Estimated by a model fitted to DFT

compound, method, remark, separation work [J m⁻²]
TaAs2 (10-1)/Cu3Al (021), surrogate r²SCAN+rVV10, -, 1.84
LuS (100)/AgScSe2 (10-12), surrogate r²SCAN+rVV10, this method failed a lab check: work of separation, 1.21